# Machine-learning estimates for known or invented materials (not calculations)

Bi2Li12Ba3O15 [C2/c, no. 15] / ML-r²SCAN / κ_L (avg., isotopically pure, 300 K, r2SCAN-BTE) 1.76 W/(m K)
cubic CdS (110)/tetragonal CuGaS2 (101) heterostructure / ML-r2SCAN+rVV10 with HSE06 band edges / E_v(CdS) - E_v(CuGaS2) -0.91 eV
LaTlSiS4 [P21, no. 4] / ML-r2SCAN+rVV10 (remark: without LO-TO splitting) / maximum zone-center phonon frequency (no LO-TO splitting) 551 1/cm
Pm-3m Ti3AlC(110) on P-3m1 HfS2(0001), fit 2 / ML-r2SCAN+rVV10 (remark: this method failed a lab check) / work of separation W_sep 2.33 J m⁻²
ordered BeSe0.25S0.75 [Pmn21, no. 31], Li at the Be position, in the growth regime where the defect forms most readily / ML-r2SCAN+rVV10 with HSE06 band edges (remark: further charges may be stable) / defect formation energy at mid-gap 0.00 eV
trigonal CaCd2P2 (10-11) with an orthorhombic PdS2 (001) overlayer / ML-r2SCAN+rVV10 (remark: this method failed a lab check) / work of separation W_sep 0.54 J m⁻²
NaTaO3/BiAlO3 (substrate: SrTiO3(001)) / an ML model of a dielectric-dependent hybrid with spin–orbit coupling (remark: this method failed a lab check) / E_c(BiAlO3) - E_c(NaTaO3) -0.81 eV
Zr4ZnS8 [R-3m, no. 166] / ML-r²SCAN / ρ(300 K) 94 micro-ohm cm
ScF3 [P-31c] / ML-HSE06+D3 / estimated band gap 9.30 eV
tetragonal CuInS2 (101) with a rhombohedral Fe2O3 (01-12) overlayer / ML-r2SCAN+rVV10 (remark: this method failed a lab check) / work of separation W_sep 0.79 J m⁻²
CdAg2SiS4 [I-42m, no. 121], Cu at the Ag position / an ML model of the study of a defect (r2SCAN, against HSE06's band edges, with one trapped carrier's self-interaction removed) (remark: further charges may be stable) / E_f(defect) at E_F = (E_V + E_C)/2 for the most favorable chemical potentials 0.11 eV
Ba8Ti3Ta4O24 [P-3m1], (0001) surface / ML-r²SCAN / surface energy γ 0.65 J m⁻²
Ag2CdGeTe2Se2 [C2], Pt on Ge's site, in the growth that favours it most / ML-r2SCAN+rVV10 with HSE06 band edges (remark: further charges may be stable) / defect formation energy at mid-gap 2.19 eV
a-(Nb2O5)0.351(SrO)0.446(MgO)0.203 / ML-r2SCAN with HSE06's shift (remark: a learned potential made the glass; this method failed a lab check) / estimated Tauc optical gap 4.64 eV
BaGeSiS4 [P21/m, no. 11], P at the Si position, in the growth regime where the defect forms most readily / ML-r2SCAN+rVV10 with HSE06 band edges (remark: further charges may be stable) / defect formation energy at mid-gap 1.12 eV
BiK2Se3(103) surface [Immm, no. 71] / ML-RPBE / vacuum work function 4.32 eV
Zn3Rh5(0001) surface [R-3m, no. 166] / ML-r²SCAN / vacuum work function 4.75 eV
germanium(IV) sulfate [Pnnm, no. 58] / ML-HSE06 with spin-orbit coupling where it matters, over all directions / electron band mass 0.61 m_e
BaSrMn2O6 [P4/mmm] / ML-HSE / estimated band gap 1.51 eV
Ag2Mg4Li2Te3Se3 [F-43m, no. 216] / ML-HSEsol / ε(0) 8.6
amorphous Si51Y19B18Al12 oxynitride with 12% N / ML-r²SCAN (remark: a learned potential made the glass) / ε(0) 7.29
single-layer WSSe (S side down) in contact with VN (100) / ML-r2SCAN+rVV10 with HSE06 band edges (remark: this method failed a lab check) / φ_Bn 0.24 eV
a-Si0.7Zr0.21B0.09O1.081N0.582 / ML-r2SCAN+rVV10 (remark: a learned potential made the glass) / formation energy -2.31 eV atom⁻¹
NiLa2Se [Cmcm, no. 63] / ML-r2SCAN+rVV10 / formation energy per atom -1.21 eV atom⁻¹